Machine-learning estimates, not calculations

compound, functional, remark, work per unit area to separate the interface into two free surfaces [J m-2]
fcc Cu(100)/orthorhombic P2O5(100), ML-r2SCAN+rVV10, this method failed a lab check: work of separation, 0.37